Estimates, from a fitted model

Columns: ML-estimated formation enthalpy [eV/atom]; ML-estimated volume per atom [Å^3]; ML-estimated characteristic Debye temperature [K]; ML-estimated incompressibility [gigapascals]
InBrS = -0.90 27 170 21.0
BaNi(CO3)2 = -2.01 12.0 390 72
FeH3 = 0.08 5.7 730 107
Zr4Ir = -0.48 21 240 117
Na3Al3N4 = -1.09 12.0 680 111
Li15Ge4 = -0.34 16.0 420 28.8
tetragonal AlTaS4 (P42/mnm) = -1.15 20 300 53
Mn2NiO3 = -1.76 10.4 510 153
Tl2S3 = -0.24 26 140 23.9
Ta3Cu = 0.02 16.7 270 207
LaIr = -0.65 23 170 97
ReI2Cl6 = -0.53 30 120 10.1
TlIO2F2 = -1.11 18.1 150 23.3
Be2Sn = 0.09 15.3 480 80
ClP2 = -0.39 25 210 11.6
CdGe0.9P1.1H0.05 = -0.13 22 270 60
SmOs2 = -0.21 18.3 230 202
KH2BrO3 = -0.77 14.7 240 19.1
Ba4Ru5O14 = -1.97 13.6 350 125
pyrochlore Sm2Pt2O7 = -2.20 12.5 420 210
Ni0.4Cu0.6F2 (P42/mnm) = -2.06 11.2 390 89
NI3 = 0.35 37 100 8.4
ZrFe3 = -0.19 14.0 400 138
Fe5C3 = 0.05 9.1 540 215
BiO3Sm = -2.49 15.7 280 84
cubic Dy2Zr2O7 (Fm-3m) = -3.84 13.1 520 168
K2Rb4Cr2Ni2O11 = -1.80 17.6 260 35.7
YTeBr = -1.83 34 180 23.6
F4InK = -2.90 15.9 290 40.5
HfAl1.46Zn1.54 = -0.44 16.5 390 108
Cs4BBr3F16 = -1.99 19.9 140 11.7
S0.26Ti2.74O6 = -3.10 11.4 600 160